Surrogate-model predictions

hexagonal NdGa2(10-11) on a cubic C(110) substrate; ML-r2SCAN+rVV10 (remark: this method failed a lab check: work of separation); work of separation: 3.28 J/m²
cubic Na2S(111) on a tetragonal MgF2(100) substrate; ML-r2SCAN+rVV10; work of separation: 0.33 J/m²
tetragonal MnAl(001) on a cubic SrTl(110) substrate; ML-r2SCAN+rVV10; work of separation: 1.82 J/m²
fcc Ag(100) on a rhombohedral CsGeI3(11-20) substrate; ML-r2SCAN+rVV10 (remark: this method failed a lab check: work of separation); work of separation: 0.45 J/m²
hexagonal LaZn5(10-10) on a tetragonal Cr5B3(001) substrate; ML-r2SCAN+rVV10; work of separation: 3.77 J/m²
cubic LaH2(110) on a rhombohedral HgIn(10-14) substrate; ML-r2SCAN+rVV10; work of separation: 1.48 J/m²
La(001) on a scheelite-structured CaMoO4(001) substrate; ML-r2SCAN+rVV10 (remark: this method failed a lab check: a work of adhesion's change between two substrates); work of separation: 1.59 J/m²
monoclinic NbSb2(10-1) on an orthorhombic Te2SO7(010) substrate; ML-r2SCAN+rVV10 (remark: this method failed a lab check: work of separation); work of separation: 0.19 J/m²
P42/ncm AuBr(001) on P63/mmc BN(0001); ML-r2SCAN+rVV10; work of separation: 0.24 J/m²